Machine-learning estimates for known or invented materials.

ML-DFT-r2SCAN run on Ti5GaB2 (space group I4/mcm), (100) surface finished: E_surf = 2.3 J m⁻²
ML-r2SCAN+rVV10 run on Ta4BMo (space group R-3m) finished: shear elastic modulus = 99 GPa
ML-r2SCAN+rVV10 with HSE06 band edges run on ZrO2(110) (polar orthorhombic hafnia type) covered by TiN(001) finished: electron Schottky barrier = 1.5 eV
ML-HSE06 on a learned potential's paths run on Li2TaVO6 (space group R3, #146), Vac_Li migration, ion charge: 1, path: the easiest finished: diffusion energy barrier = 1.1 eV
ML-r2SCAN and r2SCAN+rVV10 run on RaGdCuS3 (space group Cmcm, #63) finished: εs = 14
ML-r2SCAN with HSE06 band edges run on TiRe on SiGe(110) (remark: this method failed a lab check) finished: electron Schottky barrier = 0.6 eV
ML-DFT-r2SCAN run on ZrNb5 (space group P-1, #2) finished: plasma energy = 5.7 eV
ML-DFT-r2SCAN run on a-Ge53Se12S35 (remark: a learned potential made the glass) finished: dielectric constant κ (static) = 19
ML-r2SCAN+rVV10 run on BiZnHf2Ti3NbO16 (space group P-1, #2) finished: mh* = 3 m_e
ML-r2SCAN+rVV10 with HSE06 band edges run on ZrSiSe–1L-ZrS3 interface (remark: this method failed a lab check) finished: electron Schottky barrier = 0.3 eV
ML-r2SCAN+rVV10 run on Li3Zr18Fe6Sn4Pt5 (space group Cm) finished: shear elastic modulus = 54 GPa
ML-DFT-r2SCAN run on LaSc3O6 (space group P2_1/c, #14) finished: εs = 30
ML-DFT-r2SCAN run on crystalline Mg3Ni/a-Al2O3 gate stack, with 2 interfacial O atoms per nm² (remark: a learned potential made the glass) finished: ideal work of separation with unrelaxed surfaces = 2.5 J m⁻²
ML-DFT-r2SCAN run on LiYS2O8 (space group P2/c) finished: electron effective mass = 4 m_e
ML-DFT-r2SCAN run on TiNb6InMoRh (space group P2_1/m, #11) finished: plasma energy = 3.0 eV
ML-r2SCAN+rVV10 with HSE06 band edges run on TiN(110)–1L-WSe2 interface (remark: this method failed a lab check) finished: electron Schottky barrier = 0.4 eV